Estimates, from a fitted model

Columns: ML-estimated formation enthalpy [eV atom⁻¹]; ML-estimated thermal conductivity [W/(m K)]; ML-estimated shear modulus [gigapascals]
S₁.₉₉Pt₀.₉₇O₀.₀₁ -0.37, 69, 37.3
O₉Sc₂W₂ -2.91, 4.67, 65
VCoS -0.70, 4.82, 75
Ba₃Al₁₀C₃N₈ -1.12, 5.6, 82
As2Hf -0.85, 4.65, 73
La₂H₄Se₃O₁₂ -1.74, 1.64, 21.8
BiS₀.₃₄Se₀.₆₆I (space group Pnma, #62) -0.37, 0.59, 11.8
TiSn₂ -0.34, 27.3, 55
Ag₃AsSe₄ -0.11, 0.371, 11.5
TiSi₂Pb -0.28, 19.1, 47.1
Rb₄Nd₂TeW₆O₂₂ -2.47, 1.44, 27.2
CuH₆SeO₇ -0.96, 2.06, 16.9
LuMo₂ -0.03, 27.1, 53
LaGa -0.66, 6.2, 30.7
Re₃S₇F₇ (space group P31c, #159) -1.25, 3.04, 16.7
cesium dibromoiodide (space group R3̄m, #166) -1.17, 0.414, 4.83